Surrogate-model predictions

1. wurtzite ZnO in P63mc, Br_O-O_i complex: ML-predicted HSE06 Fermi-level-dependent binding energy at mid-gap -0.15 eV
2. bixbyite In2O3, 1NN complex of Sb occupying one In site with substitutional Al on the In site: ML-HSE06 binding energy (positive if they attract) (Al_In(0) + Sb_In(+2) → Al_In–Sb_In(+2)) 0.07 eV
3. h-BN in P63/mmc, complex of a V_B vacancy and an extra, interstitial Cu atom: ML-HSE06 reaction energy gain for v_B(-2) + Cu_i(0) → v_B–Cu_i(-2) 5.76 eV
4. zinc-blende GaAs, Fe substituting for Ga paired with Sr at a Ga site: ML-estimated HSE06 binding energy (positive if they attract) (Fe_Ga(-1) + Sr_Ga(-1) → Fe_Ga–Sr_Ga(-2)) -0.19 eV
5. wurtzite GaN in P63mc, single P atom replacing N and the C_i defect on neighbouring sites: ML-estimated HSE06 pair binding energy (P_N(0) + C_i(0) → P_N–C_i(0)) 0.42 eV
6. monoclinic HfO2 in P21/c, first-neighbour pair formed by Re substituting for Hf and one Al atom in place of a host Hf atom: ML-HSE06 fixed-charge binding energy (q = -1) 0.09 eV
7. CaF2 in Fm-3m, single Na interstitial immediately neighbouring K on the Ca sublattice: ML-predicted HSE06 complex binding energy, K_Ca(0) + Na_i(+1) → K_Ca–Na_i(+1) 0.3 eV
8. 4H-SiC, nearest-neighbour configuration of substitutional O on the C site and Br at a site normally held by C: ML-estimated HSE06 energy gain upon Br_C(0) + O_C(0) → Br_C–O_C(0) 1.29 eV
9. zinc-blende AlAs, lithium in place of one aluminum atom next to magnesium on the aluminum site: ML-HSE06 binding energy in the neutral charge state 0.25 eV
10. monoclinic ZrO2 in P21/c, Zn_Zr-Zn_Zr pair: surrogate HSE06 binding energy (attraction positive) for Zn_Zr(-1) + Zn_Zr(-1) → Zn_Zr–Zn_Zr(-2) 1.04 eV
11. wurtzite BeO, C_O-Ge_Be complex: ML-estimated HSE06 binding energy associated with C_O(+2) + Ge_Be(+2) → C_O–Ge_Be(+4) -1.24 eV
12. sapphire (Al2O3), Mg_Al-Mg_Al pair: estimated HSE06 binding energy with pair and constituents neutral 0.46 eV